Machine-learning estimates, not calculations

I4/mmm Ba2PbO4(112) on P-3m1 ZrS2(0001); ML-estimated r2SCAN+rVV10; separation work: 0.34 J/m2
Ti5Te4(110) [I4/m]/CaTi2O4(001) [Cmcm] interface; ML-estimated r2SCAN+rVV10; separation work: 0.9 J/m2
Ti2AlC(0001) [P63/mmc]/niobium monoboride (001) [Cmcm] interface; ML-estimated r2SCAN+rVV10; separation work: 4.12 J/m2
P-4m2 HgCdTe2(100) [zincblende (110)] on Fm-3m NaF(100); ML-estimated r2SCAN+rVV10; separation work: 0.17 J/m2
cobalt aluminide (110)–rhenium trioxide (110) interface; ML-estimated r2SCAN+rVV10 (remark: this method has passed no lab check, and failed one on pairs that react); ideal work of separation (W_sep): 1.26 J/m2
Fm-3m ZrB12(110) on Fm-3m K2S(110); ML-estimated r2SCAN+rVV10 (remark: this method failed a lab check: work of separation); separation work: 1.61 J/m2
Ca4P2O(001) [I4/mmm]/silver metasilicate (001) [P212121] interface; ML-estimated r2SCAN+rVV10; separation work: 1.84 J/m2
Ti2AlN(0001) [P63/mmc]/RbTmO2(10-14) [R-3m] interface; ML-estimated r2SCAN+rVV10 (remark: this method failed a lab check: work of separation); separation work: 1.82 J/m2
lanthanum monosulfide (100) [Fm-3m]/vanadium dihydride (110) [Fm-3m] interface; ML-estimated r2SCAN+rVV10; separation work: 1.43 J/m2
dicobalt silicide (100) [Pnma]/strontium cyanamide (11-20) [R-3m] interface; ML-estimated r2SCAN+rVV10 (remark: this method failed a lab check: work of separation); separation work: 1.35 J/m2
scandium trialuminide (110) [Pm-3m]/copper(I) sulfide (101) [P43212] interface; ML-estimated r2SCAN+rVV10 (remark: this method failed a lab check: work of separation); separation work: 2.01 J/m2
CaIn2P2(0001) [P63/mmc]/cadmium sulfide (11-20) [P63mc] interface; ML-estimated r2SCAN+rVV10; separation work: 1.07 J/m2
P63/mmc Cd(10-11) on P6/mmm BaAg5(11-21); ML-estimated r2SCAN+rVV10; separation work: 1.73 J/m2
Rh(111) on WB(110) (α-MoB structure); ML-estimated r2SCAN+rVV10 (remark: this method has passed no lab check, and failed one on pairs that react); ideal work of separation (W_sep): 4.67 J/m2
tin dioxide (100) [P42/mnm]/lead sesquioxide (100) [P21/c] interface; ML-estimated r2SCAN+rVV10; separation work: 0.85 J/m2
Pm-3m TmTl(111) on Fm-3m Cu(110); ML-estimated r2SCAN+rVV10; separation work: 2.54 J/m2
tantalum diarsenide (10-1) [C2/m]/hafnium diboride (10-11) [P6/mmm] interface; ML-estimated r2SCAN+rVV10; separation work: 1.83 J/m2
TbZn(110) [Pm-3m]/tantalum ditelluride (20-1) [C2/m] interface; ML-estimated r2SCAN+rVV10; separation work: 1.44 J/m2
P6/mmm YB2(10-11) on R-3m Bi(01-12); ML-estimated r2SCAN+rVV10; separation work: 1.72 J/m2
KTbS2(0001) [R-3m]/calcium hydride (001) [Pnma] interface; ML-estimated r2SCAN+rVV10; separation work: 0.22 J/m2
cobalt aluminide (110) [Pm-3m]/copper indium sulfide (101) [I-42d] interface; ML-estimated r2SCAN+rVV10 (remark: this method failed a lab check: work of separation); separation work: 1.72 J/m2
terbium arsenide (100) [Fm-3m]/hafnium oxide (101) [P42/nmc] interface; ML-estimated r2SCAN+rVV10 (remark: this method failed a lab check: work of separation); separation work: 0.8 J/m2
P-31c Ti6O(0001) on Fm-3m BaF2(111); ML-estimated r2SCAN+rVV10 (remark: this method failed a lab check: work of separation); separation work: 1.08 J/m2
TiAlN2(110) [P4/mmm] [rock salt (100)]/gold(111) [Fm-3m] interface; ML-estimated r2SCAN+rVV10; separation work: 1.7 J/m2